Estimates, from a fitted model

Columns: ML-estimated microhardness [GPa]; ML-estimated formation enthalpy per atom [eV/atom]
K2CdGe 0.96 -0.20
VDyZr 2.15 -0.01
Lu1.95Gd0.05O3 11.5 -3.9
Sr7CeO12 5.7 -2.9
Ti1.7Ni2Sn1.3 6.7 -0.50
Ni3AlC (Pm-3m) 7.1 -0.26
Fe3Se (I-4) 4.22 -0.09
Na4Mg3KY3Se10 1.78 -1.7
Nb3RhSe5.75S0.25 4.57 -0.9
Li2Nb2CoIrSn2 6.7 -0.44
CsN8 1.09 0.29
MgNbIr 6.6 -0.41
Sc3SiIn (Pm-3m) 7.1 -0.73
DySi2Os2 8.4 -0.70
Ir0.67S1.8Te0.2 8.0 -0.45
CeIn2 2.06 -0.57
P0.92As0.08 (R-3m) 3.73 -0.05
Bi0.4P1.6Pd 6.6 -0.42
TbGa12 3.45 -0.22
Sc12Se 1.48 -0.39
TiC0.2425S0.7275 6.4 -1.5
ReAlP 10.1 -0.53
CrTiFeCoNi 3.64 -0.23
GdMo2O10 3.80 -2.0